Calculated results with some random noise added

approximate HSE06 gives the V_Ga defect immediately neighbouring the W_In substitutional defect in InGaZnO4 in P2/m (an ordered alloy) (remark: W_In–v_Ga can rearrange into a lower defect; v_Ga can rearrange into a lower defect) a binding energy (positive if they attract) (W_In(+2) + v_Ga(-3) → W_In–v_Ga(-1)) of 2.13 eV.
approximate HSE06 predicts that substitutional Nb on the Zr site directly beside one H atom in an interstitial position in monoclinic ZrO2 in P21/c has a binding energy (positive if they attract) (Nb_Zr(0) + H_i(+1) → Nb_Zr–H_i(+1)) of 0.08 eV.
approximate HSE06 gives the nearest-neighbour pair of an interstitial Si atom and the Ga-on-Si substitution in c-Si (remark: Ga_Si–Si_i(+1) has rearranged away from the named sites) a binding energy when E_F lies at mid-gap of 1.62 eV.
approximate HSE06 gives one As atom in place of a host Ga atom in the first coordination shell of B substituting for Ga in ZB GaAs a neutral complex dissociation energy of 0.54 eV.
approximate HSE06 gives a vacancy left by a missing Ga atom in the first coordination shell of Zn occupying one Ga site in wurtzite GaN (remark: Zn_Ga–v_Ga(+1) can rearrange into a lower defect; the host may rearrange around Zn_Ga–v_Ga(+1); Zn_Ga–v_Ga can rearrange into a lower defect) an energy released by the reaction Zn_Ga(0) + v_Ga(+1) → Zn_Ga–v_Ga(+1) of 1.22 eV.
approximate HSE06 gives the nearest-neighbour configuration of an extra H atom between lattice sites and the Si-on-Hf substitution in monoclinic HfO2 in P21/c a binding energy for Si_Hf(0) + H_i(-1) → Si_Hf–H_i(-1) of 1.95 eV.
approximate HSE06 gives C substituting for O paired with Zr at an Al site in α-Al2O3 a E_B (neutral) of 3.84 eV.
approximate HSE06 predicts that a vacancy on the W sublattice and the Ta_W substitutional defect side by side in bulk 2H-WSe2 has an energy gain upon Ta_W(-1) + v_W(0) + h⁺ → Ta_W–v_W(0) of 0.21 eV.
approximate HSE06 predicts that the first-neighbour pair formed by one La atom in place of a host Hf atom and one Mg atom in place of a host Hf atom in Hf0.5Zr0.5O2 in hafnia's polar orthorhombic form, with Hf and Zr in alternate (001) planes (remark: the host may rearrange around La_Hf–Mg_Hf(+1); the host may rearrange around Mg_Hf(+1); a lower state of Mg_Hf(+1) may be missing) has a binding energy of the +1 complex of 1.55 eV.